Every entry in this file is a machine-learned estimate of what the listed functional would return, not a calculated or measured result. Some random noise has been added.

If you need the segregation energy (minimum dopant energy over interface sites minus its energy within the semiconductor) for the Hf5Ge3/Si (111) heterointerface hosting an extra Pt atom between lattice sites (remark: an idealized interface), estimated r2SCAN gives -3.1 eV.
We report the estimated r2SCAN segregation energy per dopant atom for an interstitial Co atom at the interface that Si (001) forms with Na (remark: an idealized interface) as -1.39 eV.
At the estimated HSE06 level, the binding energy E_b (positive = bound) for neutral pair from neutral constituents for Co on Ge's site next to interstitial Mn in diamond-cubic Ge (Fd-3m) is 2.25 eV.
The estimated HSE06 prediction for the sequential binding energy (energy with which the preformed neutral cluster holds one further neutral interstitial) of the S interstitial bound to a cluster of three Mg substituted next to a vacancy in diamond cubic Si (Fd-3m) is about 5.05 eV.
Note on a single Bi atom replacing Si at the interface of Zn on Si (111) (remark: an idealized interface): segregation energy (best interface site versus semiconductor bulk, negative values favour pile-up) with estimated r2SCAN is -1.6 eV.
